Estimates from a network trained on simulations.

ML-r²SCAN predicts that amorphous ZrO2 with a BiW metal gate (remark: a learned potential made the glass; this method failed a lab check) has a metal gate effective work function of 4.29 eV.

ML-r²SCAN predicts that amorphous ZrO2 with a crystalline Zr3TaC4 metal gate (remark: a learned potential made the glass; this method failed a lab check) has a metal gate effective work function of 4.08 eV.

ML-r²SCAN predicts that amorphous Al2O3 with a crystalline Be3ZrN4 metal gate (remark: a learned potential made the glass; this method failed a lab check) has a metal gate effective work function of 3.86 eV.

ML-r²SCAN predicts that Zr3Hf on amorphous HfSiO4 with 4.5 O/nm² between them (remark: a learned potential made the glass; this method failed a lab check) has a metal gate effective work function of 3.93 eV.

ML-r²SCAN gives RuNb on amorphous SiO2 (remark: a learned potential made the glass; this method failed a lab check) a metal gate effective work function of 4.07 eV.

ML-r²SCAN predicts that amorphous HfO2 with a Re3Ni metal gate, with 4.5 O/nm² at the interface (remark: a learned potential made the glass; this method failed a lab check) has a metal gate effective work function of 4.66 eV.

ML-r²SCAN predicts that amorphous ZrO2 with a crystalline IrTc metal gate, with 4.5 O/nm² at the interface (remark: a learned potential made the glass; this method failed a lab check) has a metal gate effective work function of 4.98 eV.

ML-r²SCAN gives amorphous ZrO2 with a WBe metal gate, with 4.5 O/nm² at the interface (remark: a learned potential made the glass; this method failed a lab check) a metal gate effective work function of 4.10 eV.

ML-r²SCAN gives amorphous ZrO2 with a Ti3Pt metal gate (remark: a learned potential made the glass; this method failed a lab check) a metal gate effective work function of 3.78 eV.

ML-r²SCAN predicts that amorphous Al2O3 with a largely disordered NiSr metal gate (remark: a learned potential made the glass; this method failed a lab check) has a metal gate effective work function of 3.16 eV.

ML-r²SCAN gives amorphous HfSiO4 with a SbZr metal gate (remark: a learned potential made the glass; this method failed a lab check) a metal gate effective work function of 4.19 eV.

ML-r²SCAN gives MnSi3 on amorphous HfO2 with 4.5 O/nm² between them (remark: a learned potential made the glass; this method failed a lab check) a metal gate effective work function of 3.97 eV.

ML-r²SCAN predicts that amorphous SiO2 with a RuZr metal gate (remark: a learned potential made the glass; this method failed a lab check) has a metal gate effective work function of 3.68 eV.

ML-r²SCAN predicts that Pd3V on amorphous Al2O3 (remark: a learned potential made the glass; this method failed a lab check) has a metal gate effective work function of 4.69 eV.

ML-r²SCAN predicts that Cd3Ta on amorphous SiO2 (remark: a learned potential made the glass; this method failed a lab check) has a metal gate effective work function of 3.79 eV.

ML-r²SCAN predicts that amorphous ZrO2 with a largely disordered PdIr metal gate (remark: a learned potential made the glass; this method failed a lab check) has a metal gate effective work function of 4.91 eV.

ML-r²SCAN gives amorphous HfSiO4 with an AgSn metal gate (remark: a learned potential made the glass; this method failed a lab check) a metal gate effective work function of 4.37 eV.

ML-r²SCAN predicts that amorphous ZrO2 with a largely disordered AlAu metal gate, with 7 O/nm² at the interface (remark: a learned potential made the glass; this method failed a lab check) has a metal gate effective work function of 3.91 eV.

ML-r²SCAN predicts that amorphous ZrO2 with a LuTa metal gate (remark: a learned potential made the glass; this method failed a lab check) has a metal gate effective work function of 3.58 eV.

ML-r²SCAN gives amorphous HfO2 with a crystalline VWN2 metal gate, with 7 O/nm² at the interface (remark: a learned potential made the glass; this method failed a lab check) a metal gate effective work function of 5.46 eV.

ML-r²SCAN gives amorphous HfO2 with a Sr3Ti metal gate (remark: a learned potential made the glass; this method failed a lab check) a metal gate effective work function of 3.25 eV.

ML-r²SCAN gives amorphous HfO2 with a Sc3Ti metal gate (remark: a learned potential made the glass; this method failed a lab check) a metal gate effective work function of 3.37 eV.

ML-r²SCAN gives amorphous ZrO2 with a Ni3Nb metal gate (remark: a learned potential made the glass; this method failed a lab check) a metal gate effective work function of 4.23 eV.

ML-r²SCAN gives amorphous HfSiO4 with a CaTi metal gate (remark: a learned potential made the glass; this method failed a lab check) a metal gate effective work function of 3.67 eV.

ML-r²SCAN gives amorphous Al2O3 with a Fe3Lu metal gate (remark: a learned potential made the glass; this method failed a lab check) a metal gate effective work function of 3.64 eV.

ML-r²SCAN gives largely disordered Hf3Ba on amorphous ZrO2 (remark: a learned potential made the glass; this method failed a lab check) a metal gate effective work function of 3.47 eV.

ML-r²SCAN predicts that amorphous Al2O3 with a crystalline Ti3Al metal gate (remark: a learned potential made the glass; this method failed a lab check) has a metal gate effective work function of 3.74 eV.

ML-r²SCAN predicts that amorphous ZrO2 with an Au3Be metal gate (remark: a learned potential made the glass; this method failed a lab check) has a metal gate effective work function of 4.21 eV.

ML-r²SCAN predicts that amorphous HfO2 with a largely disordered CrMg metal gate (remark: a learned potential made the glass; this method failed a lab check) has a metal gate effective work function of 3.39 eV.

ML-r²SCAN gives amorphous Al2O3 with a largely disordered Pt3Nb metal gate (remark: a learned potential made the glass; this method failed a lab check) a metal gate effective work function of 4.88 eV.

ML-r²SCAN predicts that amorphous SiO2 with a crystalline HfWN2 metal gate (remark: a learned potential made the glass; this method failed a lab check) has a metal gate effective work function of 4.56 eV.

ML-r²SCAN gives amorphous Al2O3 with a crystalline Sc metal gate (remark: a learned potential made the glass; this method failed a lab check) a metal gate effective work function of 3.35 eV.